Surrogate-model predictions

{"compound": "monoclinic HfO₂", "space_group": "P2₁/c, #14", "system": "silicon-manganese pair (Si_Hf–Mnᵢ)", "method": "estimated HSE06", "remark": "shallow levels aren't counted", "(2+/+) charge transition level above the VBM [eV]": 2.75}